Within ML-r2SCAN+rVV10 and r2SCAN, BiScSe₃ in P2₁/m is found to have a polaron mass for electrons of 0.91 mₑ.